Formula  Symmetry  Case  Functional  Remark  Result
niobium molybdenum oxide (Nb12MoO33)  No. 5  (10-1) facet  ML-r²SCAN  -  ionization potential (IP) 6.43 eV
film of PtGe2 on β-Ga2O3(001)  -  -  ML-r2SCAN with HSE06 band edges  this method failed a lab check  φBn 0.99 eV
film of Nb3Ga2 on GaN(000-1)  -  -  ML-r²SCAN  -  interface energy 1.65 J m⁻²
barium indium chromium telluride (Ba2InCrTe5)  No. 36  -  ML-r2SCAN+rVV10  -  CBM effective mass 0.92 m0
Ca2Ge3S8  No. 12  -  ML-r2SCANh  -  static dielectric constant ε0 14.3
C20H12Ag2O4  No. 15  -  ML-r2SCAN and r2SCAN+rVV10  -  static dielectric constant ε0 4.56
amorphous C82P18 at 3.084 g/cm³  -  -  ML-r2SCAN+rVV10  a learned potential made the glass  Young's modulus E 532 GPa
amorphous Sb59La41 oxide  -  -  an ML model of a learned potential  -  ρ_mass 5.20 g/cm³
Ru  P63/mmc  dilute Zn solute  ML-r²SCAN  -  heat of solution with respect to the pure elemental solute 0.47 eV
terbium ruthenium phosphide (Tb5Ru19P12)  No. 189  neutral missing ruthenium atom, under ruthenium-rich conditions  ML-r²SCAN  -  energy of formation 0.49 eV
C8H18N2S  No. 2  (001) facet  an ML model of the study of adsorption in HSE06 (starting from r2SCAN's structures)  -  hybrid-DFT (HSE06) adsorption energy for *O 2.21 eV
Cr(110) coating on Zr-ended Zr2SnC(0001)  -  -  ML-r2SCAN+rVV10  this method failed a lab check  work of separation (WoS) 4.09 J m⁻²
Al (aluminum)  No. 194  dilute Cr solute  ML-r²SCAN  -  heat of solution with respect to the pure elemental solute -0.23 eV
Im-3m Cs(110) on F-43m NbFeSb(100)  -  -  ML-r2SCAN+rVV10 with HSE06 band edges  this method failed a lab check  φBn 0.40 eV
MgZnTeS  R3m  (11-20) surface, from the bulk band edges  ML-HSE  -  ionization potential (IP) 5.60 eV
C (carbon)  No. 194  dilute Co solute  ML-r2SCAN+rVV10  -  heat of solution with respect to the pure elemental solute 5.32 eV
calcium magnesium lithium phosphide (Ca3Mg2Li2P4)  No. 164  -  ML-r²SCAN  -  formation enthalpy -1.18 eV atom⁻¹
Ho2Ga3P2RhO5  No. 194  -  ML-r²SCAN  without LO-TO splitting  highest Γ-point phonon frequency 695 cm^-1
Zn3Sn/amorphous HfO2 interface  -  -  ML-r²SCAN  a learned potential made the glass; this method failed a lab check  metal gate effective work function 3.99 eV
MgAlSbTe  Pca21  -  ML-r²SCAN  -  ε_elec from r2SCAN 7.18
NbIFCl2  Immm  -  ML-r2SCAN+rVV10  -  effective mass of holes 5.9 m0
copper palladium selenide (CuPd3Se6)  No. 6  -  ML-r²SCAN  -  free-carrier plasma frequency 2.81 eV
ordered Mg0.5Cd0.5BeS2  No. 7  -  ML-r²SCAN  -  formation enthalpy -1.18 eV atom⁻¹
Mg2GeAl3  No. 123  -  ML-r²SCAN  -  formation enthalpy 0.05 eV atom⁻¹
HgPN2  No. 36  temperature: 300  ML-r²SCAN  -  isotopically pure average lattice thermal conductivity at room temperature (r2SCAN, BTE) 6.8 W/(m·K)
amorphous Ta83Si17 oxynitride with 39% N  -  -  ML-r2SCAN+rVV10  a learned potential made the glass  Young's modulus E 128 GPa
film of ZrIr3 on BeTe(110)  -  -  ML-r²SCAN  -  interface energy 0.79 J m⁻²
VPt3 on GaN(0001)  -  -  ML-r2SCAN with HSE06 band edges  this method failed a lab check  φBn 1.22 eV
SrLaMgTaO6  No. 4  -  ML-r2SCANh  -  static dielectric constant ε0 22.2
amorphous As49Ge21Se30  -  -  ML-r2SCAN+rVV10  a learned potential made the glass  mass density ρm 4.64 g/cm³
sodium thallium rhodium oxide (Na2TlRhO4)  No. 10  (101) facet  ML-r²SCAN  -  ionization potential (IP) 3.74 eV
Ti(0001) coating on AlPO4(10−12)  -  -  ML-r2SCAN+rVV10 with HSE06 band edges  -  φBn 2.63 eV